| Formula | Space group | Method | Result |
|---|---|---|---|
| Ag3Gd | P63/mmc | ML-r2SCAN | ratio of absorption cross-section to particle volume for a small sphere suspended in water at wavelengths of 700 to 1350 nm 4.98 μm²/μm³ |
| Na3InV2O8 | C2/m | ML-r2SCAN shifted to the HSE06 gap | estimated absorption onset relative to the band gap 0.143 eV |
| Sr24ZrSn3O32 | Pm-3m | ML-r2SCAN | E-modulus 140 GPa |
| SrBPO5 (strontium borophosphate) | P3221 | ML-r2SCAN shifted to the HSE06 gap with spin–orbit coupling | direct absorption edge (α = 1 μm⁻¹) 8.10 eV |